Estimated by a model fitted to DFT

crystal & theory & remark & ideal work of separation (W$_{sep}$) [J/m^2] \\
\hline
tetragonal AlGaAs$_2$(001) [zincblende (100)]/Ruddlesden-Popper Ca$_3$Ti$_2$O$_7$(100) & ML-predicted r2SCAN+rVV10 & - & 1.24 \\
cubic PrB$_6$(111)/rhombohedral Al$_6$Ge$_5$(10-11) & ML-predicted r2SCAN+rVV10 & this method failed a lab check: work of separation & 1.33 \\
Fd-3m LuIr2(110) on P63/mmc Ru(0001) & ML-predicted r2SCAN+rVV10 & - & 4.36 \\
cubic Ba$_3$SnO(100)/Ruddlesden-Popper Ca$_3$Ti$_2$O$_7$(100) & ML-predicted r2SCAN+rVV10 & this method failed a lab check: work of separation & 1.29 \\
Fm-3m Co2FeAl(111) on Fm-3m ZrO2(111) & ML-predicted r2SCAN+rVV10 & this method failed a lab check: work of separation & 1.47 \\
cubic PbTiO$_3$(110)/orthorhombic Sb$_2$S$_3$(100) & ML-predicted r2SCAN+rVV10 & - & 0.64 \\
Fd-3m YIr2(100) on I4/mmm In(001) & ML-predicted r2SCAN+rVV10 & - & 2.65 \\
Im-3m Ta(100) on Fm-3m Rh2P(111) & ML-predicted r2SCAN+rVV10 & - & 4.43 \\